SrCa3Pt8 (R3m)
functional: ML-DFT-r2SCAN
resistivity times mean free path: 12.4 ×10⁻¹⁶ Ω m²

Ga₃P (P4/mmm)
functional: ML-DFT-r2SCAN
resistivity times mean free path: 8.5 ×10⁻¹⁶ Ω m²

Re3Al2Si4 (C2/m)
functional: ML-DFT-r2SCAN
resistivity times mean free path: 27.0 ×10⁻¹⁶ Ω m²

U₇Si₂₁Ni₃SnIr₇ (Amm2)
functional: ML-DFT-r2SCAN
resistivity times mean free path: 39.1 ×10⁻¹⁶ Ω m²

NdMgGa (P-62m)
functional: ML-DFT-r2SCAN
resistivity times mean free path: 124 ×10⁻¹⁶ Ω m²

Pt₈CuP₂ (C2/m)
functional: ML-DFT-r2SCAN
resistivity times mean free path: 15.7 ×10⁻¹⁶ Ω m²

Sc3NiIr2Co3 (P-62m)
functional: ML-DFT-r2SCAN
resistivity times mean free path: 20.5 ×10⁻¹⁶ Ω m²

Mn₂₄Fe₅ (Fmm2)
functional: ML-DFT-r2SCAN
resistivity times mean free path: 25.4 ×10⁻¹⁶ Ω m²

Ta₂TiV₂HgPt₄W₅ (P-62m)
functional: ML-DFT-r2SCAN
resistivity times mean free path: 18.9 ×10⁻¹⁶ Ω m²

CaRhMgSi₂ (P4/nmm)
functional: ML-DFT-r2SCAN
resistivity times mean free path: 17.1 ×10⁻¹⁶ Ω m²

Rh₂ZnIn (Fm-3m)
functional: ML-DFT-r2SCAN
resistivity times mean free path: 13.0 ×10⁻¹⁶ Ω m²

La4Al14NiBi2Au2 (Im-3m)
functional: ML-DFT-r2SCAN
resistivity times mean free path: 28.7 ×10⁻¹⁶ Ω m²